| formula | method | specific interfacial energy [J/m²] |
|---|---|---|
| ErZn12 on diamond(110) | ML-DFT (r2SCAN) | 3.9 |